Estimated by a model fitted to DFT

* diamond cubic Si (Fd-3m), Te on Si's site next to interstitial Na: estimated HSE06 (remark: shallow levels aren't counted) (+/2+) thermodynamic transition level below the conduction band edge 0.78 eV
* zinc-blende ZnS (F-43m), As on S's site next to interstitial Na: ML-estimated HSE06 (remark: shallow levels aren't counted) (+/2+) thermodynamic transition level below the conduction band edge 3.3 eV